Machine-learning estimates, not calculations

1. Cr₂AlC(0001) with a PdCoO₂(0001) overlayer: surrogate r2SCAN+rVV10 work of separation 6.7 J/m²
2. Pn-3m Ag2O(100) on P42/mnm NiF2(100): surrogate r2SCAN+rVV10 work of separation 1.2 J/m²
3. Fe₂B(101) with a V₃Sb(110) overlayer: surrogate r2SCAN+rVV10 work of separation 5.7 J/m²
4. Cu(111) on top of Ga-terminated 211 MAX-structured Ti₂GaC(0001): surrogate r2SCAN+rVV10 (remark: this method has passed no lab check, and failed one on pairs that react) work of separation 3.1 J/m²
5. CuAl(101̄) with a Pd₄Se(100) overlayer: surrogate r2SCAN+rVV10 work of separation 4.2 J/m²
6. P63mc MoN(10-10) on Pm-3m PbTiO3(100): surrogate r2SCAN+rVV10 (remark: this method failed a lab check: work of separation) work of separation 2.3 J/m²
7. CrB₄(100) with an Ir₂Si(001) overlayer: surrogate r2SCAN+rVV10 work of separation 4.6 J/m²
8. NbRh₃(110) with a HfB₁₂(110) overlayer: surrogate r2SCAN+rVV10 work of separation 5.1 J/m²